Ga2CdSiP4 in I-4 / ML-r2SCAN meta-GGA / shear modulus: 50 GPa
SrMg7V2Pd14O33 in Fd-3m, Pd and Mg on each other's sites, charge: 0 / ML-r2SCAN meta-GGA / energy to exchange two nearby atoms: 1.0 eV
CdY2S4 in Fd-3m, sulfur-site vacancy, defect formation energy minimized over growth conditions / ML-r2SCAN+rVV10 with HSE06 band edges (remark: further charges may be stable) / formation energy with Fermi level in mid gap: 0.7 eV
columbite-type CaNb2O6 (100) deposited on cubic NbRuSb (100) / ML-r2SCAN+rVV10 with HSE06 band edges / valence offset (film less substrate): -3.5 eV
Li2Ba3Te4 in R-3m / ML-HSE06 hybrid DFT / estimated band gap: 2.4 eV
Y0.78B0.22O1.5 glass / ML-r2SCAN with HSE06's shift (remark: a learned potential made the glass; this method failed a lab check) / estimated Tauc gap: 5.6 eV
GaAs/In0.5625Al0.25Ga0.1875As0.8125P0.1875 heterojunction on GaAs(001) / ML-HSE06 + SOC (remark: this method failed a lab check) / electron barrier from the first layer into the second: -0.1 eV
La2GaAl3 in P4/mbm, (201) surface / ML-r2SCAN meta-GGA / work function: 3.5 eV
PaIn2Cu2BiO9 in Pna21, neutral In vacancy, In-rich / ML-r2SCAN meta-GGA / formation energy: 6.0 eV
CsCrTeO6 in P312 / ML-r2SCAN meta-GGA / hole mass: 9 m_e
HfBa2S4 in Pbam / ML-r2SCAN+rVV10 (remark: without LO-TO splitting) / highest zone-center phonon: 332 cm-1
Sn0.2Hf0.8O2 deposited on InGaAs2 / ML-r2SCAN with hybrid band edges (remark: a learned potential made the glass; this method failed a lab check) / electron barrier: 2.0 eV
(211)-oriented NbSmBa2O6 surface in Fm-3m / ML-r2SCAN meta-GGA (remark: 4f levels left out) / ionization potential: 4.9 eV
CrP2/Ge (100) metal-semiconductor junction / ML-r2SCAN with HSE06 band edges (remark: this method failed a lab check) / electron barrier: 0.6 eV
ZnO-ZrO2-Y2O3-Al2O3 glass (36.3 mol% ZrO2, 6.6 mol% Y2O3 and 3.3 mol% Al2O3, balance ZnO) / ML-r2SCAN with HSE06's shift (remark: a learned potential made the glass; this method failed a lab check) / estimated Tauc gap: 4.4 eV
Sr2ZnRhO6 in P21/c / ML-r2SCAN+U (remark: without LO-TO splitting) / highest zone-center phonon: 697 cm-1
GaCoMnTa in F-43m / ML-HSE06 hybrid DFT / electronic permittivity: 24
Ti3NbC2 in R-3m, Ti and Nb on each other's sites, charge: 0 / ML-r2SCAN meta-GGA / energy to exchange two nearby atoms: -0.1 eV
Pnma PtSi(101) on I4/mmm Bi2O2Te(112) / ML-r2SCAN+rVV10 with HSE06 band edges (remark: this method failed a lab check) / electron barrier: -0.4 eV
HfO2-ZnO glass (47 mol% ZnO, balance HfO2) / ML-r2SCAN+rVV10 (remark: a learned potential made the glass) / formation energy: -2.9 eV/atom
Li2Zn2W2O9 in P-3c1 / ML-r2SCAN meta-GGA / electron effective mass: 1.8 m_e
TiB/AlGaN2 (000-1) metal-semiconductor junction / ML-r2SCAN with HSE06 band edges (remark: this method failed a lab check) / electron barrier: 1.0 eV
ZrNi2Si2 on AlAs(110) / ML-r2SCAN meta-GGA / interface energy: 1.3 J/m²
Ga4V2Mg in I4/mmm / ML-r2SCAN meta-GGA / formation energy: -0.3 eV/atom
LaAu2Cd5 in Immm, (112) surface / ML-r2SCAN meta-GGA / work function: 3.9 eV
CaBiO3 in Cmcm, (011) surface / ML-r2SCAN meta-GGA / adsorption energy of NH3 by r2SCAN: -1.1 eV
SnTa7F39 in Pmm2 / ML-HSE06 hybrid DFT / estimated band gap: 7.2 eV
tetragonal Cu2ZnGeSe4 (001) deposited on trigonal TiS2 (0001) / ML-r2SCAN+rVV10 with HSE06 band edges / valence offset (film less substrate): 0.0 eV
Os4Co2MnMgO12 in P21/c, absolute temperature 300 K / ML-r2SCAN+U / isotopically pure lattice thermal conductivity: 7 W/(m K)
AlSb0.875As0.125/Al0.125In0.875Sb heterojunction on InSb(001) / ML-HSE06 + SOC (remark: this method failed a lab check) / electron barrier from the first layer into the second: -0.4 eV
La2Cu(SeO3)4 in P21/c / ML-r2SCAN meta-GGA / electron effective mass: 28 m_e
InRu2La2 in Cmce / ML-r2SCAN meta-GGA / estimated band gap: 0.0 eV